Machine-learning estimates, not calculations

θ-Al2O3, Co_i defect in the first coordination shell of the La-on-Al substitution
functional: ML-HSE06
binding energy (Fermi level at the valence band's top): -0.56 eV